About these data: all values are estimated by a machine-learned model of the named method and are neither calculated nor measured. Some random noise has been added.

The ML-HSE06 result for the capture energy (drop in energy on adding one neutral interstitial to the neutral cluster) of the chlorine interstitial held at a vacancy whose nearest neighbours include two B in α-Ge is about 3.90 eV.
Entry for the CuAu(101)/WO2(100) (tugarinovite type) junction incorporating zirconium at a coverage of 3/4 ML (remark: not checked against measurements): ML-r2SCAN work of separation (relaxed, with the impurity staying on whichever surface gives the lower energy) = 2.9 J/m².
For the Ga-Nb pair (Ga<sub>Si</sub>–Nb<sub>i</sub>) in elemental silicon, the E<sub>b</sub> (neutral pair from neutral constituents, isolated defects minus complex) at the ML-HSE06 level of theory is about 1.71 eV.
The ML-r2SCAN number for the relaxed work of separation (impurity left on the energetically preferred surface) of Rh(001) on Ga2O3(100) (β-gallia structure) with fluorine at a coverage of 0.56 ML between them (remark: not checked against measurements) is 0.1 J/m².
Estimated binding energy of the complex (neutral defects, positive if bound) for N on Si's site next to interstitial W in diamond cubic Si (Fd-3m) (ML-HSE06): 2.5 eV.
The ML-HSE06 number for the incremental interstitial binding energy of diamond-cubic Ge containing the ruthenium interstitial attached to the SiV complex (remark: all defects neutral) is 4.4 eV.
Estimated work of separation (relaxed, with the impurity staying on whichever surface gives the lower energy) for a film of Cu(001) on V2C(111) (ζ-Fe2N type) with 4.5 atoms of fluorine per square nanometre at the interface (remark: not checked against measurements) (ML-r2SCAN): about 1.03 J/m².
ML-HSE06 binding energy E_b for neutral pair from neutral constituents (positive means attraction) for an oxygen interstitial defect paired with scandium replacing silicon in zinc-blende SiGe (alloy in an ordered configuration): 0.7 eV.
For the interface segregation energy (referenced to the dopant inside the semiconductor, negative if the best interface site attracts it) of niobium at an interstitial site at the plane of contact between HfGe and Si(100) (remark: an idealized interface), ML-r2SCAN yields -3.3 eV.
Method: ML-r2SCAN; property: best-site segregation energy (interface minus semiconductor interior); structure: the tantalum interstitial where YRh meets Si(100) (remark: an idealized interface); value: -3.1 eV.
The value we adopt for the ML-r2SCAN+rVV10 relaxed interfacial work of separation of Cr(110) bonded to Ni2Si(100) (Co2Si type) with chlorine at an areal density of 9.7 nm^-2 in between (remark: this method has passed no lab check, and failed one on pairs that react) is about 0.7 J/m².
The ML-r2SCAN+rVV10 value of the interfacial work of separation for Rh(001) deposited over 3.4 atoms/nm² of nitrogen on B-terminated NbB2(0001) (aluminium diboride type) (remark: this method has passed no lab check, and failed one on pairs that react) is 3.80 J/m².
ML-HSE06 puts the binding energy (positive if bound) for neutral pair from neutral constituents for the complex formed by an iron-for-germanium substitution and a fluorine-for-silicon substitution in zinc-blende Si0.5Ge0.5 (ordered alloy) at 1.98 eV.
